Output of a DFT surrogate for materials that may not exist (not first-principles results).

| Compound | Space group | Theory | Theoretical maximum power conversion efficiency of a 0.5 μm thick solar cell from direct absorption [%] |
|---|---|---|---|
| K₂WO₄ | No. 5 | ML-r²SCAN+rVV10 shifted to the HSE06 gap | 0.0 |
| Mg₃₀CoGaO₃₂ | No. 123 | ML-r²SCAN+U shifted to the HSE06 gap | 0.0 |
| Cs₃BiNb₂O₈ | No. 164 | ML-r²SCAN shifted to the HSE06 gap + spin-orbit coupling | 0.0 |
| LaBiO₂Se | No. 107 | ML-r²SCAN shifted to the HSE06 gap | 13.5 |